YSiTiOxNy glass (Y:Si:Ti = 49:42:9, O:N = 63:37)
functional: an ML model of a learned potential
mass density: 4.20 g cm⁻³

amorphous Si61Al39 oxynitride with 40% N
functional: an ML model of a learned potential
mass density: 2.78 g cm⁻³

amorphous Ta38Si31Y26V5 oxide
functional: an ML model of a learned potential
mass density: 5.15 g cm⁻³

TaAlGeOxNy glass (Ta:Al:Ge = 40:40:20, O:N = 79:21)
functional: an ML model of a learned potential
mass density: 5.40 g cm⁻³

amorphous Mg55Si40Ti5 oxide
functional: an ML model of a learned potential
mass density: 2.73 g cm⁻³

TeTaTiOxNy glass (Te:Ta:Ti = 67:24:9, O:N = 89:11)
functional: an ML model of a learned potential
mass density: 5.17 g cm⁻³

Si0.42Al0.27Ta0.2Y0.11O1.91 glass
functional: an ML model of a learned potential
mass density: 3.81 g cm⁻³

As19Se12Si14Te55 glass
functional: an ML model of a learned potential
mass density: 4.75 g cm⁻³

La0.66Si0.34O1.67 glass
functional: an ML model of a learned potential
mass density: 5.20 g cm⁻³

amorphous Si36S34Te30
functional: an ML model of a learned potential
mass density: 2.81 g cm⁻³

Si0.96Al0.04O1.98 glass
functional: an ML model of a learned potential
mass density: 2.18 g cm⁻³

Ge0.51Al0.38La0.11O1.755 glass
functional: an ML model of a learned potential
mass density: 3.72 g cm⁻³